Estimates for ideal, clean interfaces

hexagonal Co (10-10)/CuAlSe2 (110); ML-r2SCAN+rVV10 (remark: this method failed a lab check: work of separation); work of separation 1.7 J m⁻²